Machine-learning estimates, not calculations

{"formula": "SiC", "sg": "P63mc", "case": "interstitial rhenium diffusion, 4H, charge 0", "xc": "estimated r2SCAN", "diffusion barrier [eV]": 2.09}
{"formula": "α-Al2O3", "case": "Be_Al-I_O complex", "xc": "ML-predicted HSE06", "equilibrium binding energy at the conduction band's bottom [eV]": 0.93}
{"formula": "α-quartz SiO2", "sg": "P3221", "case": "B substituting for Si paired with interstitial O", "xc": "estimated HSE06", "remark": "shallow levels aren't counted", "transition level above valence band (0/-1) [eV]": 3.25}
{"formula": "diamond (C)", "case": "Ag_C substitution next to Ge at a C site", "xc": "ML-predicted HSE06", "remark": "shallow levels aren't counted", "E(-1/-2) − E_VBM [eV]": 4.66}